Estimates, from a fitted model

# ML-estimated volume per atom V₀ [Å³/atom]; ML-estimated melting point [kelvin]
La<sub>2</sub>LiAsO<sub>6</sub> | 12.08 1800
Ba<sub>3</sub>GeO<sub>10</sub>P<sub>2</sub> [P2<sub>1</sub>/m, no. 11] | 15.26 1700
Co<sub>21</sub>Nd<sub>5</sub>Si<sub>4</sub> | 14.23 1500
BaCeGe<sub>2</sub>S<sub>6</sub> | 24.5 1400